Surrogate-model predictions

At the estimated HSE06 level, a complex of Ti at an Al site and a F interstitial in α-Al2O3 shows a fixed-charge binding energy for Ti_Al(+1) + F_i(-1) → Ti_Al–F_i(0) of 1.1 eV.
At the ML-HSE06 level, a nearest-neighbor pair of O replacing a Si atom and a N_C substitution in 4H-SiC shows a stabilization energy of the pair in N_C(+1) + O_Si(-1) → N_C–O_Si(0) of 2.19 eV.
At the ML-HSE06 level, interstitial Fe with the O-on-N substitution as its nearest neighbour in bulk hexagonal BN shows a binding energy of the pair in charge state +2 of -1.82 eV.
At the ML-predicted HSE06 level, an Ag atom occupying a Ti site paired with a Sc atom occupying a Ti site in rutile TiO2 (P42/mnm) shows an energy released by the reaction Ag_Ti(0) + Sc_Ti(-1) → Ag_Ti–Sc_Ti(-1) of 0.16 eV.
At the ML-predicted HSE06 level, an extra, interstitial Cr atom beside a La atom occupying a Cu site in cuprite Cu2O shows a binding energy (Fermi level at the conduction band's bottom) of 0.43 eV.
According to ML-estimated HSE06, the 1NN complex of Na at a site normally held by Al with an extra N atom between lattice sites in wurtzite AlN has an association energy for Na_Al(0) + N_i(+1) → Na_Al–N_i(+1) of 2.3 eV.
According to estimated HSE06, the first-neighbour pair formed by one Sr atom in place of a host Ge atom and Be at an interstitial site in rutile GeO2 has a binding energy of the complex formed via Sr_Ge(-1) + Be_i(+2) → Sr_Ge–Be_i(+1) of 1.58 eV.
According to ML-predicted HSE06, the Al_Si-Zn_Si pair in diamond cubic Si has a binding energy of the complex formed via Al_Si(-1) + Zn_Si(+1) → Al_Si–Zn_Si(0) of 1.16 eV.
At the surrogate HSE06 level, C at a B site next to substitutional P on the B sublattice in c-BAs shows a fixed-charge binding energy (q = +1) of 0.63 eV.
At the ML-HSE06 level, an extra Li atom between lattice sites next to one Y atom in place of a host Hf atom in HfO2 (Pca21) shows a binding energy (positive if they attract) (Fermi level at the conduction band's bottom) of 0.08 eV.
According to ML-estimated HSE06, the Be_In-Sc_In pair in cubic In2O3 has a binding energy (positive if they attract) (Be_In(0) + Sc_In(0) → Be_In–Sc_In(0)) of 0.18 eV.
According to estimated HSE06, F on O's site next to interstitial Na in α-quartz SiO2 has a pair binding energy (F_O(-1) + Na_i(+1) → F_O–Na_i(0)) of 1.71 eV.